Estimated by a model fitted to DFT

polar orthorhombic HfO2, Li substituting for Hf directly beside substitutional B on the Hf site by estimated HSE06 -> energy gain upon B_Hf(-3) + Li_Hf(-3) → B_Hf–Li_Hf(-6) -0.85 eV